Surrogate-model predictions for known or invented materials

When a neutral N vacancy in UHf3N4 (R-3m) (N-rich) is calculated with ML-r2SCAN meta-GGA, the E_f is 3.80 eV.
When amorphous zirconium boron oxide (Zr0.93B0.07O1.965) is calculated with ML-r2SCAN meta-GGA (remark: a learned potential made the glass), the total dielectric constant (electronic + ionic) is 23.1.